# Properties predicted by machine learning

Within ML-r2SCAN, Li2Sr2Nb4O13 (space group I4/mmm) is found to have a hole mass of 3.08 m_e. K2RaI4 (space group C2/m) was studied in ML-r²SCAN+rVV10, where its hole mass equals 2.36 m_e. Within ML-r²SCAN+rVV10, BaGaAs₂(010) (space group Cmcm, No. 63) is found to have a work function of 4.05 eV. Within ML-r2SCAN, NaTlCrO₄ (space group P6₃, No. 173) is found to have a formation energy of -1.80 eV/atom. C₁₄H₁₃ClN₂PdS (space group P1̄, No. 2) was studied in ML-r²SCAN+rVV10, where its hole mass equals 11.0 m_e. Er₉Ti₃Zn₁₃Si₁₂S (space group Cm, No. 8) was studied in ML-r2SCAN, where its resistivity at 300 K equals 57 μΩ cm. Within ML-r²SCAN+rVV10, a Na(110)/rutile-structured GeO₂(101) stack (remark: this method failed a lab check) is found to have a work of separation of 1.86 J/m². Within ML-r²SCAN+rVV10, I41/a BaMoO4(001) on P21/c Ca3WO6(010) (remark: this method failed a lab check) is found to have a work of separation of 1.23 J/m². The sulfur–platinum anti-site defect pair in SrPtS (space group P2₁3, No. 198) (charge: 0) was studied in ML-r²SCAN+rVV10, where its energy to exchange two nearby atoms equals 2.73 eV. A selenium-on-aluminum antisite defect (SeAl) in Al₅P₃Se₃ (space group Pmm2, No. 25) was studied in ML-DD-RSH-CAM (remark: further charges may be stable), where its transition level above valence band (+1/0) equals 0.54 eV. LiNi₄AuSc₂N₈ (space group R3̄m, No. 166) was studied in ML-PBEsol, where its formation energy equals -0.38 eV/atom. Within ML-r2SCAN, a neutral vacant tin site (VSn) in LiNiSn (space group P6̄2m, No. 189) (Sn-rich) is found to have a formation energy of 1.98 eV. A neutral Ag vacancy in Ag2Cu(VO3)4 (space group P-43m) (Ag-rich) was studied in ML-r2SCAN, where its formation energy equals 1.18 eV. the interface of InAlAs (In content 68.75%) with MgSe (substrate: GaSb(001)) was studied in ML-HSE06+SOC (remark: this method failed a lab check), where its hole barrier from the first layer into the second equals 1.65 eV. Within ML-r2SCAN, Y₅Pt₆ (space group Cmmm, No. 65) is found to have a formation energy of -1.28 eV/atom. Within ML-r2SCAN, BiMgO₂F (space group P4mm, No. 99) (remark: without LO-TO splitting) is found to have a highest zone-center phonon of 588 cm-1. Within ML-r²SCAN with HSE06 band edges, the β-Ga₂O₃(001)–Au₅Sn interface (remark: this method failed a lab check) is found to have an electron barrier of 1.04 eV. Within ML-DD-RSH-CAM, aluminum at the zinc position (AlZn) in Ag₂ZnGeS₄ (space group I4̄, No. 82) (remark: further charges may be stable) is found to have a transition level above valence band (+1/0) of 2.67 eV. amorphous In32Mg7Se61 was studied in ML-r²SCAN with HSE06's shift (remark: a learned potential made the glass; this method failed a lab check), where its predicted Tauc gap equals 1.46 eV. Within ML-r2SCAN, Nb3Pb on amorphous HfO2 (remark: a learned potential made the glass; this method failed a lab check) is found to have an effective work function of 4.01 eV. Within ML-r2SCAN, K3Cu3P2 (space group R-3m) is found to have a bulk modulus of 28.8 GPa. Within ML-HSE06, NiPo₂Ge₂H₃₄C₂₄N₄ (space group I4̄, No. 82) is found to have a predicted band gap of 2.90 eV. Within ML-r²SCAN+rVV10 with HSE06 band edges, the orthorhombic Sr₃Sn₂O₇(100)/brownmillerite-type Ca₂Al₂O₅(110) interface is found to have a valence offset (film less substrate) of -0.72 eV. amorphous Y0.7P0.3O1.8 on monolayer MoTe2 was studied in ML-r²SCAN with hybrid band edges (remark: a learned potential made the glass; this method failed a lab check), where its electron barrier equals 2.85 eV. Within ML-r²SCAN, quasi-harmonic to first order, Be₂PdPtW₂ (space group Ima2, No. 46) is found to have a mean linear thermal expansion at 300 K by r2SCAN of 6.9 10⁻⁶/K. Within ML-r2SCAN, Na₂Sc₂NpS₆ (space group C2/m, No. 12) is found to have a bulk modulus of 40.5 GPa. a bilayer of TiTe was studied in ML-r²SCAN+rVV10 (remark: this method failed a lab check), where its work of separation equals 0.397 J/m². Within ML-r2SCAN, BaNa₃NbTe₄ (space group P6₃/mmc, No. 194) (at 300 K) is found to have an isotopically pure lattice thermal conductivity of 0.97 W/(m K). Within ML-r²SCAN+rVV10, monolayer HfSe2 on Au(111) is found to have a unrelaxed work of separation of 0.58 J/m². Oxygen vacancy diffusion in Mn₂FeAlO₆ (space group R3, No. 146) (ion charge: -2, path: the easiest) was studied in ML-r²SCAN on a learned potential's paths, where its migration barrier equals 1.04 eV. NaTaO3/SrSnO3 on BaTiO3(001) was studied in an ML model of a dielectric-dependent hybrid+SOC (remark: this method failed a lab check), where its electron barrier from the first layer into the second equals -0.14 eV. Sc₃As₂Se(103) (space group Immm, No. 71) was studied in ML-r2SCAN, where its work function equals 3.45 eV.